Rough figures, taken from calculations and perturbed at random.

Approximate DFT (r2SCAN) puts the energy of the lowest-lying structure found with net charge 0 and pair distance 4.34 Å, referenced to the closest pair for Ge on Ga's site next to Zn on Ga's site in β-Ga2O3 (C2/m) at 0.1 eV.
Q: What is the approximate DFT (r2SCAN) energy of the lowest-lying structure found with net charge +1 and pair distance 4.37 Å, referenced to the closest pair for a Ti-for-Al substitution paired with an Y-for-Al substitution in aluminum nitride (AlN)? A: about 0.1 eV.
Approximate DFT (r2SCAN) puts the energy of the lowest-lying structure found with net charge -2 and pair distance 4.5 Å, referenced to the closest pair for a Mg-for-Ga substitution paired with a Zn-for-Ga substitution in gallium nitride (GaN) at -0.29 eV.
The value we adopt for the approximate DFT (r2SCAN) energy of the lowest-lying structure found with net charge 0 and pair distance 4.28 Å, referenced to the closest pair of a Mg-for-Hf substitution paired with a vacant O site in m-hafnium oxide is 1.07 eV.
The short answer is that the approximate DFT (r2SCAN) energy of the lowest-lying structure found with net charge -2 and pair distance 4.56 Å, referenced to the closest pair for a Li-for-Zn substitution paired with a Na-for-Zn substitution in zinc oxide (ZnO) is -0.2 eV.
The table lists the approximate DFT (r2SCAN) energy of the lowest-lying structure found with net charge 0 and pair distance 3.55 Å, referenced to the closest pair for a F-for-O substitution paired with a Sc-for-Hf substitution in HZO (HfZrO$_{4}$) (#7, an ordered alloy) as about 0.2 eV.
Question: For F on O's site next to Ga on Hf's site in HfZrO4 (Pc, an ordered alloy), what is the energy of the lowest-lying structure found with net charge 0 and pair distance 4.77 Å, referenced to the closest pair in approximate DFT (r2SCAN)? Answer: about 0.6 eV.
For a system consisting of Cu on Ga's site next to In on Ga's site in zinc-blende GaAs (F-43m), the approximate DFT (r2SCAN) energy of the lowest-lying structure found with net charge -2 and pair distance 5.67 Å, referenced to the closest pair is about 0.24 eV.
In approximate DFT (r2SCAN), the energy of the lowest-lying structure found with net charge +2 and pair distance 5.08 Å, referenced to the closest pair associated with a Ge-for-In substitution paired with a Ge-for-In substitution in bixbyite indium oxide (#206) is about 0.34 eV.
Entry for Ca on Zr's site next to N on O's site in monoclinic ZrO2 (P21/c): approximate DFT (r2SCAN) energy of the lowest-lying structure found with net charge -3 and pair distance 4.47 Å, referenced to the closest pair = about -0.45 eV.
For the energy of the lowest-lying structure found with net charge +2 and pair distance 3.43 Å, referenced to the closest pair for F on O's site next to Hf on Al's site in alpha-Al2O3 (R-3c), the approximate DFT (r2SCAN) value is 0.02 eV.
Within the approximate DFT (r2SCAN) approximation, the energy of the lowest-lying structure found with net charge 0 and pair distance 4.7 Å, referenced to the closest pair for Be on Ga's site next to Se on As's site in zinc-blende GaAs (F-43m) takes the value about -0.1 eV.
With the approximate DFT (r2SCAN) functional, the energy of the lowest-lying structure found with net charge +1 and pair distance 3.65 Å, referenced to the closest pair for a Hf-for-Ga substitution paired with a S-for-O substitution in monoclinic gallium oxide works out to about -0.7 eV.
With approximate DFT (r2SCAN), the energy of the lowest-lying structure found with net charge 0 and pair distance 4.03 Å, referenced to the closest pair for a F-for-O substitution paired with a N-for-O substitution in monoclinic hafnium oxide (#14) is -0.16 eV.
Entry for a Ca-for-Al substitution paired with a Si-for-Al substitution in aluminum nitride (AlN): approximate DFT (r2SCAN) energy of the lowest-lying structure found with net charge 0 and pair distance 4.37 Å, referenced to the closest pair = 0.41 eV.
